Compound  Symmetry  Functional  Remark  Estimated VBM–CBM gap [eV]
Cs5La2Pr3Te5I4Br6  I-4m2  ML-HSE06  4f levels left out  2.24
KRb₁₄Te₇Pd₄I₇Br₃  P1̄  ML-DD-r2SCANH with spin-orbit coupling  -  1.62